These calculated values have been blurred a little, so none is exact

beta-silicon nitride (P6_3/m, #176), Al–vacancy complex (Al(Si)–V(N)) by approximate HSE06 => binding energy (positive if they attract) (Fermi level at the conduction band's bottom) -1.23 eV
wurtzite GaN (P63mc), Sc on Ga's site next to interstitial Be by approximate HSE06 => binding energy (positive if they attract) (Sc_Ga(0) + Be_i(+2) → Sc_Ga–Be_i(+2)) 0.33 eV
monoclinic zirconia (P2_1/c, #14), N–Ta complex (N(O)–Ta(Zr)) by approximate HSE06 => binding energy (positive if they attract) (N_O(-1) + Ta_Zr(0) → N_O–Ta_Zr(-1)) 0.05 eV